Neural-network predictions for materials that may not exist (not simulated directly).

ML-r2SCAN+rVV10 predicts that a Ba3Nb2O8 (01-12)/Ga2AsP (001) [zincblende (100)] junction has a minimum atom–atom distance between film and substrate of 1.9 Å.
ML-r2SCAN+rVV10 predicts that a BaSiN2 (010)/orthorhombic AlInP2 (100) [wurtzite (11-20)] junction has a minimum atom–atom distance between film and substrate of 3.4 Å.
ML-r2SCAN+rVV10 predicts that a BaMg2As2 (10-11)/indium oxyfluoride (100) junction has a minimum atom–atom distance between film and substrate of 1.9 Å.
ML-r2SCAN+rVV10 gives Pnnm InS(010) on I-42m Cu2CdSiTe4(110) a minimum atom–atom distance between film and substrate of 2.2 Å.
ML-r2SCAN+rVV10 predicts that F-43m GaSb(100) on Pm-3m BaMoO3(100) has a minimum atom–atom distance between film and substrate of 2.1 Å.
ML-r2SCAN+rVV10 predicts that a Ta3AlC2 (0001)/thorium monophosphide (100) junction has a minimum atom–atom distance between film and substrate of 2.6 Å.
ML-r2SCAN+rVV10 gives P6/mmm YCo5(11-21) on P4mm BaTiO3(100) a minimum atom–atom distance between film and substrate of 2.0 Å.
ML-r2SCAN+rVV10 predicts that a Sr3Sn2O7 (001)/barium germanate (001) junction has a minimum atom–atom distance between film and substrate of 2.3 Å.
ML-r2SCAN+rVV10 gives P63/mmc AuSn(10-11) on Pa-3 RuTe2(100) a minimum atom–atom distance between film and substrate of 2.6 Å.
ML-r2SCAN+rVV10 predicts that F-43m ZnTe(100) on Pnnm In4Te3(010) has a minimum atom–atom distance between film and substrate of 2.7 Å.
ML-r2SCAN+rVV10 gives a ruthenium aluminide (100)/Ba3P14 (011) junction a minimum atom–atom distance between film and substrate of 2.2 Å.
ML-r2SCAN+rVV10 gives a copper(I) chloride (110)/barium stannate (100) junction a minimum atom–atom distance between film and substrate of 1.9 Å.
ML-r2SCAN+rVV10 predicts that Im-3m Nb(100) on P63/mmc Ru(0001) has a minimum atom–atom distance between film and substrate of 2.5 Å.
ML-r2SCAN+rVV10 gives a scandium(III) sulfide (001)/zirconium disilicide (010) junction a minimum atom–atom distance between film and substrate of 2.6 Å.
ML-r2SCAN+rVV10 predicts that I4/mmm ZrAl3(101) on P21/c TaSN(100) has a minimum atom–atom distance between film and substrate of 2.0 Å.
ML-r2SCAN+rVV10 predicts that an AlGaN2 (010) [wurtzite (10-10)]/CaMg2As2 (0001) junction, coincidence cell 3 has a minimum atom–atom distance between film and substrate of 2.1 Å.